Estimates from a network trained on simulations for materials that may not exist (not first-principles results)

Crystal, Symmetry, System, Method, Remark, Result
single-layer BiOCl on a PtTe electrode, -, -, ML-r2SCAN+rVV10, -, unrelaxed W_sep 0.23 J/m^2
cubic ScPd3(100)/HfO2(100) (Pca21), -, -, ML-r2SCAN+rVV10 with HSE06 band edges, this method failed a lab check, n-SBH 1.65 eV
In0.9375Al0.0625As0.3125P0.6875/InP0.8125Sb0.1875 on InAs(001), -, -, ML-HSE06 with spin–orbit coupling, this method failed a lab check, ΔEv (In0.9375Al0.0625As0.3125P0.6875 relative to InP0.8125Sb0.1875) -0.15 eV
Fe2C3Al, R-3m, -, ML-r2SCAN meta-GGA, -, formation enthalpy 0.20 eV per atom
Zr3Mg3N, Fd-3m, "neutral vacancy on the Zr sublattice, Zr-rich", ML-r2SCAN meta-GGA, -, ΔEf 2.87 eV
"PbZrO3/La0.5Bi0.5In0.5Lu0.5O3 heterojunction, (001) orientation, at the in-plane lattice constant of K0.5Ag0.5NbO3", -, -, an ML model of a dielectric-dependent hybrid with spin–orbit coupling, this method failed a lab check, ΔEc (La0.5Bi0.5In0.5Lu0.5O3 relative to PbZrO3) 0.95 eV
"InAlAs (In fraction 0.1875)/InAlP (In fraction 0.5625) heterojunction, (001) orientation, at the in-plane lattice constant of GaAs0.4375P0.5625", -, -, ML-HSE06 with spin–orbit coupling, this method failed a lab check, ΔEc (In0.5625Al0.4375P relative to In0.1875Al0.8125As) 0.05 eV
"In0.625Al0.0625Ga0.3125P/In0.0625Al0.3125Ga0.625As heterojunction, (001) orientation, at the in-plane lattice constant of In0.375Al0.625As", -, -, ML-HSE06 with spin–orbit coupling, this method failed a lab check, ΔEc (In0.0625Al0.3125Ga0.625As relative to In0.625Al0.0625Ga0.3125P) 0.03 eV
Sb6O, Fddd, -, ML-r2SCAN meta-GGA, -, predicted bandgap energy 0.00 eV
Ca3Nb4O12Cl2, C2/c, -, ML-HSE06 hybrid DFT, -, predicted bandgap energy 4.64 eV
ordered ZnTe0.5Se0.5, R3m, "Li replacing Zn, in the growth that favours it most", ML-r2SCAN+rVV10 with HSE06 band edges, further charges may be stable, defect formation enthalpy with the Fermi energy at midgap -0.12 eV
Sc10Ge3Te3, P-62m, -, ML-r2SCAN+rVV10, -, K0 84 GPa
Bi2NpO6, Pnnm, Sc replacing O, ML-HSE06 hybrid DFT, further charges may be stable, ε(0/1-) − Ev 2.34 eV
single-layer ZrNCl on a NbS2 electrode, -, -, ML-r2SCAN+rVV10, -, unrelaxed W_sep 0.24 J/m^2
Sr3ScTl, Pmc21, (1 0 0)-oriented surface, ML-r2SCAN+rVV10, -, γ_surf 0.59 J/m^2
C7H13IO5, C2, -, ML-HSE06 hybrid DFT, without LO-TO splitting, maximum zone-center phonon frequency (no LO-TO splitting) 3342 cm⁻¹
BaAuZnSn2, I-4m2, (1 1 6)-oriented surface, ML-r2SCAN meta-GGA, -, WF 3.67 eV
RuI4O12 homobilayer, -, -, ML-r2SCAN+rVV10, this method failed a lab check, ideal work of separation 0.668 J/m^2
MgTl2Se4 homobilayer, -, -, ML-r2SCAN+rVV10, this method failed a lab check, ideal work of separation 0.275 J/m^2
Mg2Cd3TeS4, I-4m2, Ga on Cd's site, ML-r2SCAN+rVV10 with HSE06 band edges, further charges may be stable, ε(0/1-) − Ev 1.77 eV
alpha-Cr, -, dilute limit of Pt doping, ML-r2SCAN meta-GGA, -, enthalpy of solution from the pure element -0.20 eV
NdSc3O6, Ia-3, "O vacancy migration, ion charge: -2, path: the easiest", ML-r2SCAN on a learned potential's paths, -, migration energy barrier 0.66 eV
Ba2Ca3Fe4Si4O19, P-1, -, ML-r2SCAN+U, -, G 41.8 GPa
Li3InAl2Te6, I-4, -, ML-r2SCAN and r2SCAN+rVV10, -, static dielectric constant 8.3